O3RbTa(0001) [P63/mmc]
functional: ML-r2SCAN
ionization energy: 4.4 eV

CdFeSbTe(1 0 0) [Pca21]
functional: ML-r2SCAN+rVV10
ionization energy: 4.9 eV

BiCoF6(10-11) [R-3]
functional: ML-r2SCAN
ionization energy: 7.7 eV

MgTe(10-12) [P63mc]
functional: ML-r2SCAN+rVV10
ionization energy: 5.9 eV